Surrogate-model predictions

| Crystal | Space group | Case | Theory | Remark | Result |
|---|---|---|---|---|---|
| wurtzite GaN | P63mc | Na in place of one Ga atom beside Li replacing a Ga atom | ML-HSE06 | shallow levels aren't counted | -3/-4 thermodynamic level (from VBM) 2.76 eV |
| bixbyite In2O3 | - | As_In-Ge_In complex | surrogate HSE06 | - | binding energy (positive if they attract) (Fermi level at mid-gap) -0.34 eV |
| θ-Al2O3 | - | complex of an extra, interstitial C atom and a F interstitial | ML-predicted HSE06 | shallow levels aren't counted | +1/0 ionization level above the VBM 2.77 eV |
| C | Fd-3m | As migration by the vacancy mechanism, diamond-cubic, on C's site, paired with a vacancy of C, charge +1 | surrogate HSE06 | - | hopping barrier for long-range diffusion 9 eV |
| 4H-SiC | - | C on Si's site next to Pt on Si's site | estimated HSE06 | shallow levels aren't counted | depth of the -1/-2 level below the CBM 0.48 eV |
| BN | F-43m | complex of the Ta_B substitutional defect and Si substituting for B at nearest-neighbour separation | ML-estimated HSE06 | - | neutral binding energy 1.72 eV |
| monoclinic HfO2 | - | nearest-neighbour configuration of Sc at a site normally held by Hf and Ta on the Hf sublattice | ML-estimated HSE06 | shallow levels aren't counted | depth of the +1/0 level below the CBM 5.35 eV |
| m-ZrO2 | - | nearest-neighbor pair of interstitial lithium and arsenic replacing a zirconium atom | ML-predicted HSE06 | shallow levels aren't counted | depth of the 0/-2 level below the CBM 0.96 eV |